Surrogate-model predictions

At the estimated r²SCAN level, interstitial vanadium diffusion in tetragonal O₂Zr [P4₂/nmc] (q=+2) shows a migration barrier of 2.52 eV.

According to ML-predicted HSE06, the complex formed by a substitutional Ga impurity at the P site and a substitutional Ti impurity at the In site (Ga_P–Ti_In) in zincblende InP has a binding energy E_b (energy cost of separating the pair) for E_F = E_v + E_g/2 of 0.66 eV.

At the ML-estimated HSE06 level, Ba on Al's site next to interstitial Co in α-Al2O3 [R-3c] shows a binding energy E_b (energy cost of separating the pair) for Ba_Al⁻ + Coᵢ²⁺ → (Ba_Al–Coᵢ)⁺ of 1.27 eV.

At the ML-HSE06 level, F on O's site next to interstitial F in beta-Ga2O3 [C2/m] (remark: shallow levels aren't counted) shows a (+/2+) CTL above the VBM of 0.26 eV.

According to ML-HSE06, the complex formed by a substitutional Sc impurity at the Si site and a substitutional Sn impurity at the C site (Sc_Si–Sn_C) in 4H-CSi has a binding energy E_b (energy cost of separating the pair) for Sc_Si⁰ + Sn_C⁺ → (Sc_Si–Sn_C)⁺ of 1.41 eV.

At the surrogate HSE06 level, the complex formed by a substitutional Be impurity at the Hf site and a substitutional Sc impurity at the Hf site (Be_Hf–Sc_Hf) in monoclinic HfO₂ [P2₁/c] (remark: shallow levels aren't counted) shows a (3-/-) CTL above the VBM of 1.81 eV.

At the surrogate HSE06 level, diffusion of the As_P-V_P complex in zincblende GaP [F4̄3m] (q=-3) shows a migration barrier of 2.98 eV.

At the estimated HSE06 level, the complex formed by a substitutional C impurity at the N site and a substitutional Te impurity at the N site (C_N–Te_N) in wurtzite GaN [P6₃mc] shows a binding energy E_b (energy cost of separating the pair) for C_N⁰ + Te_N⁺ → (C_N–Te_N)⁺ of 0.81 eV.

At the estimated HSE06 level, the complex formed by a substitutional C impurity at the O site and N at an interstitial site (C_O–Nᵢ) in α-quartz O₂Si [P3₂21] (remark: shallow levels aren't counted) shows a (0/+) CTL above the VBM of 3.53 eV.

According to ML-estimated HSE06, the complex formed by Na at an interstitial site and Ni at an interstitial site (Naᵢ–Niᵢ) in wurtzite AlN has a binding energy E_b (energy cost of separating the pair) for Naᵢ⁺ + Niᵢ²⁺ → (Naᵢ–Niᵢ)³⁺ of -0.97 eV.

According to ML-estimated HSE06, Mn on C's site next to Si on C's site in C [Fd-3m] has a binding energy E_b (energy cost of separating the pair) for Mn_C²⁺ + Si_C⁰ → (Mn_C–Si_C)²⁺ of -0.48 eV.

According to ML-estimated HSE06, the complex formed by C at an interstitial site and Mn at an interstitial site (Cᵢ–Mnᵢ) in HfO₄Zr [Pc] (an ordered alloy) (remark: shallow levels aren't counted) has a (6+/7+) CTL above the VBM of 1.84 eV.

According to ML-estimated HSE06, the complex formed by a substitutional Li impurity at the B site and Cu at an interstitial site (Li_B–Cuᵢ) in BN [F4̄3m] (remark: shallow levels aren't counted) has a (0/+) CTL above the VBM of 1.24 eV.

According to ML-predicted HSE06, the complex formed by a substitutional F impurity at the O site and a substitutional Na impurity at the Ti site (F_O–Na_Ti) in rutile O₂Ti has a binding energy E_b (energy cost of separating the pair) for F_O⁺ + Na_Ti⁻ → (F_O–Na_Ti)⁰ of 0.43 eV.

According to ML-HSE06, the complex formed by a substitutional P atom and C at an interstitial site (P_Si–Cᵢ) in diamond cubic Si (remark: shallow levels aren't counted) has a (-/0) CTL above the VBM of 0.89 eV.

At the surrogate HSE06 level, Zr on In's site next to interstitial K in bixbyite In2O3 [Ia-3] shows a binding energy E_b (energy cost of separating the pair) for Fermi level at the host's own trapped hole's level of -0.3 eV.